ML-DD-RSH-CAM with spin-orbit coupling gives Li2GaAlS4 (I-4) an estimated bandgap of 5.36 eV.